At the ML-DFT-r2SCAN level, Ba<sub>2</sub>InAuAl<sub>4</sub> (Amm2, #38) shows a plasma frequency of 3.26 eV.